{"formula": "junction between Ba₀.₅Pb₀.₅Hf₀.₇₅Ge₀.₂₅O₃ and KTaO₃ on PbSnO₃(001)", "xc": "an ML model of a dielectric-dependent hybrid + SOC", "remark": "this method failed a lab check", "electron barrier from the first layer into the second [eV]": -1.2}
{"formula": "trigonal BiB₂O₄F", "sg": "#145", "case": "Be at the B position", "xc": "ML-HSE", "remark": "further charges may be stable", "transition level above valence band (0/-1) [eV]": 0.8}
{"formula": "orthorhombic Sr₆Zn₂In₃Bi₅", "sg": "#46", "xc": "ML-r²SCAN+rVV10", "plasma frequency [eV]": 1.9}
{"formula": "beta-Ti", "case": "dilute-limit Ga incorporation", "xc": "ML-r²SCAN", "heat of solution from its element [eV]": -1.2}
{"formula": "Tl3PaSn2S6", "sg": "C2/m", "case": "Tl vacancy", "xc": "ML-HSE", "remark": "further charges may be stable", "transition level above valence band (+1/0) [eV]": 0.1}
{"formula": "orthorhombic Ba₃Sc₃Br₁₀Cl₅", "sg": "#19", "xc": "ML-r²SCAN", "estimated band gap [eV]": 3.5}
{"formula": "RbTl2Ag3O3", "sg": "P21", "xc": "ML-r²SCAN+rVV10", "estimated band gap [eV]": 1.3}
{"formula": "PtBr₂ bilayer", "xc": "ML-r²SCAN+rVV10", "remark": "this method failed a lab check", "work of separation [J/m²]": 0.27}
{"formula": "rhombohedral Hg₄GeTe₆", "sg": "#167", "xc": "ML-r²SCAN", "formation energy [eV/atom]": -0.1}
{"formula": "tetragonal AgZn₂ScS₄", "sg": "#121", "xc": "ML-r²SCAN+rVV10", "shear modulus [GPa]": 17}
{"formula": "amorphous Sb55Se45", "xc": "ML-r²SCAN", "remark": "a learned potential made the glass", "static dielectric constant": 34}
{"formula": "Y2ZnSb", "sg": "Amm2", "xc": "ML-r²SCAN+rVV10", "bulk modulus [GPa]": 73}